Estimated by a model fitted to DFT

## α-Al2O3, Li on Al's site next to Sr on Al's site
ML-estimated HSE06 results
remark: shallow levels aren't counted
energy of the 0/-1 transition above the valence band top: 1.55 eV